# Approximate values from a learned model for possibly hypothetical materials (not calculations)

hexagonal hafnium(10-10)/cubic titanium nitride (100) stack by ML-r2SCAN+rVV10 (remark: this method failed a lab check) → work of separation (WoS) 3.14 J/m^2
cubic V3Sb(110)/rhombohedral indium fluoride (10-14) stack by ML-r2SCAN+rVV10 (remark: this method failed a lab check) → work of separation (WoS) 3.67 J/m^2
rhombohedral nickel subsulfide (01-12)/orthorhombic perovskite barium titanate (100) stack by ML-r2SCAN+rVV10 (remark: this method failed a lab check) → work of separation (WoS) 1.35 J/m^2
tetragonal CoPt(101)/hexagonal titanium(0001) stack by ML-r2SCAN+rVV10 (remark: this method failed a lab check) → work of separation (WoS) 5.42 J/m^2
antifluorite dirhodium phosphide (110)/tetragonal digallium pentatelluride (101) stack by ML-r2SCAN+rVV10 (remark: this method failed a lab check) → work of separation (WoS) 1.69 J/m^2
cubic Laves phase ScNi2(100)/C-type dysprosium oxide (110) stack by ML-r2SCAN+rVV10 (remark: this method failed a lab check) → work of separation (WoS) 2.08 J/m^2
monoclinic CuAl(001)/cubic gallium arsenide (110) stack by ML-r2SCAN+rVV10 (remark: this method failed a lab check) → work of separation (WoS) 1.47 J/m^2
orthorhombic lanthanum gallate (110)/hexagonal scandium oxysulfide (0001) stack by ML-r2SCAN+rVV10 (remark: this method failed a lab check) → work of separation (WoS) 1.28 J/m^2